Neural-network predictions for possibly hypothetical materials (not simulated directly).

At the ML-r²SCAN level, magnesium palladium silicide (Mg2Pd3Si2) (C2/m, No. 12) shows a worst-axis ρ0λ of 26 ×10⁻¹⁶ Ω m².